At the ML-r2SCAN+rVV10 level, WTa2O7 (space group Immm, no. 71) shows a shear modulus of elasticity of 110 GPa.